Approximate values from a learned model for known or invented materials (not first-principles results).

TaNb6Zn (space group Pm-3) was studied in ML-DFT (r2SCAN), where its imaginary dielectric function ε_2 (interband only) at 1.5 eV equals 42.1. Within ML-DFT (r2SCAN), Cr2Ir3Ti (space group Cmmm, No. 65) is found to have an imaginary dielectric function ε_2 (interband only) at 1.5 eV of 34.6. Ag4SrY4 (space group C2/m, No. 12) was studied in ML-DFT (r2SCAN), where its imaginary dielectric function ε_2 (interband only) at 1.5 eV equals 17.7. AuLaMg2Sn (space group I4mm, No. 107) was studied in ML-DFT (r2SCAN), where its imaginary dielectric function ε_2 (interband only) at 1.5 eV equals 27.4. Within ML-DFT (r2SCAN), Sr2AuGa (space group P21/m) is found to have an imaginary dielectric function ε_2 (interband only) at 1.5 eV of 15.0. Within ML-DFT (r2SCAN), AlPdSb (space group Cmcm, No. 63) is found to have an imaginary dielectric function ε_2 (interband only) at 1.5 eV of 22.3. Within ML-DFT (r2SCAN), Ca8Zn6Ga3Pd3 (space group Pmn21) is found to have an imaginary dielectric function ε_2 (interband only) at 1.5 eV of 22.1. WMn4Al (space group F-43m) was studied in ML-DFT (r2SCAN), where its imaginary dielectric function ε_2 (interband only) at 1.5 eV equals 42.9.